Estimates from a network trained on simulations for known or invented materials (not calculations):

| compound | space group | functional | result |
|---|---|---|---|
| Cr$_{2}$PtC | No. 194 | ML-r2SCAN, quasi-harmonic to first order | average linear CTE at 300 K (r2SCAN) 8.9 10⁻⁶/K |
| Co$_{2}$SbS | No. 187 | ML-r2SCAN, quasi-harmonic to first order | average linear CTE at 300 K (r2SCAN) 13.4 10⁻⁶/K |
| Ba$_{6}$Ra$_{15}$RhN$_{10}$ | No. 146 | ML-r2SCAN+rVV10, quasi-harmonic to first order | average linear CTE at 300 K (r2SCAN) 16.3 10⁻⁶/K |
| NiCrTe$_{4}$ | No. 12 | ML-r2SCAN+rVV10 | direction-averaged coefficient of linear thermal expansion (CLTE) at 300 K 13.0 10⁻⁶/K |